# Estimates from a network trained on simulations for materials that may not exist (not first-principles results)

NaErF6 (space group R-3)
functional: ML-r²SCAN+U
in-plane (ab) hole effective mass: 17.6 m_0